Machine-learning estimates, not calculations

compound & space group & case & theory & remark & result \\
\hline
Co & P63/mmc & vanadium migration by the vacancy mechanism, hcp, on Co's site, paired with a vacancy of Co & estimated r²SCAN & - & migration barrier 0.78 eV \\
wurtzite GaN & - & pair made of a nitrogen vacancy and a phosphorus atom occupying a gallium lattice site & surrogate HSE06 & - & association energy (EF at midgap, positive means attraction) -0.9 eV \\
HfZrO4 & Pc & Cu migration by the interstitial mechanism, ordered ferroelectric, charge -1 & estimated r²SCAN & - & migration barrier 1.19 eV \\
rutile (TiO2) & - & pair made of a tellurium atom occupying an oxygen lattice site and a gallium atom occupying a titanium lattice site & ML-HSE06 & - & association energy (Fermi level at the host's own trapped hole's level, positive means attraction) 0.85 eV \\
diamond cubic Si & Fd-3m & K on Si's site next to N on Si's site & surrogate HSE06 & shallow levels aren't counted & ε(-1/-2) − Ev 1.13 eV \\
4H-SiC & - & pair made of a vanadium interstitial defect and a titanium atom occupying a silicon lattice site & estimated HSE06 & - & association energy (Ti_Si^0 + vanadium_i^+2 → (Ti_Si–vanadium_i)^+2, positive means attraction) 0.62 eV \\
monoclinic ZrO2 & P21/c, #14 & pair made of a lithium interstitial defect and a silicon atom occupying an oxygen lattice site & estimated HSE06 & shallow levels aren't counted & ε(+1/-1) − Ev 3.11 eV \\
molybdenite (MoS2) & P63/mmc, #194 & pair made of a phosphorus atom occupying a sulfur lattice site and a boron atom occupying a molybdenum lattice site & ML-estimated HSE06 & - & association energy (B_Mo^-1 + P_S^-1 → (B_Mo–P_S)^-2, positive means attraction) 0.12 eV \\
α-quartz SiO2 & P3221, #154 & pair made of a nitrogen interstitial defect and a hafnium atom occupying a silicon lattice site & ML-estimated HSE06 & - & association energy (Hf_Si^0 + N_i^0 → (Hf_Si–N_i)^0, positive means attraction) 0.42 eV \\
rutile SnO2 & - & pair made of an oxygen vacancy and a selenium atom occupying an oxygen lattice site & ML-HSE06 & - & association energy (neutral defects, positive means attraction) 0.56 eV \\
orthorhombic YF3 & Pnma, #62 & interstitial copper diffusion, q = +1 & estimated r²SCAN & - & migration barrier 1.14 eV \\
2H-WS2 & P63/mmc & Be on W's site next to Ca on W's site & estimated HSE06 & shallow levels aren't counted & ε(0/-1) − Ev 0.43 eV \\